amorphous Sb34Se66 | ML-r2SCAN+D3 (remark: a learned potential made the glass) | predicted bandgap energy with band tails omitted 1.12 eV
amorphous Te45Ge16Se39 | ML-r2SCAN+D3 (remark: a learned potential made the glass) | predicted bandgap energy with band tails omitted 1.20 eV
melt-quenched amorphous Ga12As10S78 (at.%) | ML-hybrid DFT (HSE06) (remark: a learned potential made the glass) | predicted bandgap energy with band tails omitted 2.38 eV
melt-quenched amorphous Si0.87Al0.13O1.41N0.35 | ML-hybrid DFT (HSE06) (remark: a learned potential made the glass) | predicted Eg including tail states 5.07 eV